Estimates, from a fitted model

For each compound: ML-estimated transverse sound velocity [km/s]; ML-estimated characteristic Debye temperature [K]; ML-estimated modulus of compression [gigapascals]
Fe2P6 = 5.3, 659, 144
ZrC0.8245O0.1455 = 4.95, 656, 217
RbScSe2 = 2.39, 251, 43.8
Fe0.83Ni0.17 = 2.97, 425, 145
Cu4Sb3Yb2 [P-62m] = 1.98, 224, 77
ZrTi3InN = 3.55, 393, 148
Fe0.9Ni0.1 = 2.96, 421, 146
TiZnGa2Sb2 = 2.45, 254, 65
LuNi0.78Co0.22Sb = 2.55, 305, 103
WNb6 = 1.98, 273, 184
Pd0.66Al0.34 = 2.44, 317, 172